# Approximate values from a learned model for known or invented materials

According to ML-r2SCAN meta-GGA, the VIr/gallium arsenide (110) interface has an interface energy per unit area of 1.2 J/m².
At the ML-r2SCAN meta-GGA level, the thulium/c-BN(110) interface shows an interface energy per unit area of 0.7 J/m².
According to ML-r2SCAN meta-GGA, the LaNi3/AlGaN2(10-10) interface has an interface energy per unit area of 0.5 J/m².
According to ML-r2SCAN meta-GGA, the tantalum digermanide/SiGe(001) interface has an interface energy per unit area of 1.2 J/m².
According to ML-r2SCAN meta-GGA, the yttrium monotelluride/indium phosphide (110) interface has an interface energy per unit area of -0.3 J/m².
According to ML-r2SCAN meta-GGA, Re3B on InGaP2(110) has an interface energy per unit area of 1.6 J/m².
At the ML-r2SCAN meta-GGA level, Sr on GaN(10-10) shows an interface energy per unit area of 0.2 J/m².
According to ML-r2SCAN meta-GGA, the Mo3S4/aluminum nitride (0001) interface has an interface energy per unit area of 2.0 J/m².